Rough figures, taken from calculations and perturbed at random

Formula & Space group & System & Theory & Remark & Result \\
\hline
beta-SiC & - & N_C-V_C complex & approximate HSE06 & - & neutral-state association energy 0.51 eV \\
hexagonal GaN & - & Al_Ga-V_N complex & approximate HSE06 & - & binding energy (positive if they attract) (Al_Ga(0) + v_N(+3) → Al_Ga–v_N(+3)) -0.28 eV \\
monoclinic HfO2 & - & single O vacancy immediately neighbouring Si substituting for Hf & approximate HSE06 & - & neutral complex dissociation energy 1.03 eV \\
α-Al2O3 & R-3c & F on O's site next to Mg on Al's site & approximate HSE06 & - & pair binding energy at total charge 0 0.87 eV \\
monoclinic ZrO2 & P21/c & complex of Ca at a Zr site and Y on the Zr site & approximate HSE06 & the host may rearrange around Ca_Zr–Y_Zr(-1); the host may rearrange around Ca_Zr(0) & energy gain upon Ca_Zr(0) + Y_Zr(-1) → Ca_Zr–Y_Zr(-1) 0.02 eV \\
β-Ga2O3 & - & Ge-on-Ga substitution next to the Ti-on-Ga substitution & approximate HSE06 & - & fixed-charge binding energy for Ge_Ga(+1) + Ti_Ga(+1) → Ge_Ga–Ti_Ga(+2) -0.12 eV \\
silicon & - & Au at a Si site paired with Ga substituting for Si & approximate HSE06 & - & binding energy when E_F lies at mid-gap 0.53 eV \\
low quartz (SiO2) & - & nearest-neighbour configuration of the Sn-on-Si substitution and an extra K atom between lattice sites & approximate HSE06 & the host may rearrange around Sn_Si–K_i(-1); the host may rearrange around K_i(-1) & binding energy associated with Sn_Si(0) + K_i(-1) → Sn_Si–K_i(-1) 4.51 eV \\
InGaZnO4 & P2/m & Ga at a Zn site paired with an O interstitial, an ordered alloy & approximate HSE06 & - & binding energy associated with Ga_Zn(+1) + O_i(0) → Ga_Zn–O_i(+1) -0.16 eV \\
wurtzite AlN & - & C substituting for N next to Sc in place of one Al atom & approximate HSE06 & - & neutral complex dissociation energy 0.13 eV \\
In0.5Ga0.5As, with In and Ga in alternate (001) planes (the real alloy is mostly random) & - & C on As's site next to interstitial H & approximate HSE06 & - & binding energy (positive if they attract) (Fermi level at the valence band's top) 1.41 eV \\